All values below are estimates from a machine-learned model of what the named method would give, not calculations or measurements. Some random noise has been added.

System: Sn(100) in contact with C54-type TiSi2(010) across an interface containing F at an areal density of 8.2 nm^-2 (remark: this method has passed no lab check, and failed one on pairs that react); functional: surrogate r2SCAN+rVV10; work of separation (relaxed, with the impurity staying on whichever surface gives the lower energy): 0.4 J/m².
For reference, the surrogate r2SCAN work of separation (relaxed, with the impurity staying on whichever surface gives the lower energy) for Rh(111) deposited over 14.6 atoms/nm² of S on O-ended delafossite-type PtCoO2(0001) (remark: not checked against measurements) is 0.6 J/m2.
With exchange and correlation described by surrogate r2SCAN+rVV10, the relaxed work of separation (impurity left on the energetically preferred surface) for Mo2C(111) (ζ-Fe2N structure) coated with Ag(001), with 2.0e14 atoms/cm² of C at the boundary (remark: this method has passed no lab check, and failed one on pairs that react) is 2.2 J/m2.
For a complex of one vacancy and one Ga and three Bi on adjoining lattice sites in Ge, surrogate HSE06 gives the total association energy (energy released when the vacancy and all dopants come together, all species neutral) as 5.6 eV.
Question: For one Se atom in place of a host Ge atom at the boundary between Ge(110) and a film of Li (remark: an idealized interface), what is the interfacial segregation energy (energy at the preferred interface site, taking the semiconductor interior as zero) in surrogate r2SCAN? Answer: -3.0 eV.
With surrogate r2SCAN, the dopant segregation energy (best interface site relative to the semiconductor interior, negative if the interface is preferred) for one Al atom in place of a host Ge atom at the interface of Mo on Ge(110) (remark: an idealized interface) is -1.15 eV.
With surrogate r2SCAN, the segregation energy (energy change on moving the dopant from inside the semiconductor to its most stable interface site) for VNi2 (relaxed from COD 1523674) on Ge(001) with one C atom in an interstitial position at the interface (remark: an idealized interface) is -3.6 eV.
Surrogate HSE06 predicts the neutral-interstitial binding energy for Ge containing one Co atom in an interstitial position attached to a single CV defect to be 4.0 eV.
Checked the surrogate HSE06 binding energy of the added interstitial for one W atom in an interstitial position added to a dopant-vacancy complex of composition Al4V in germanium (remark: all defects neutral) and got about 2.87 eV.
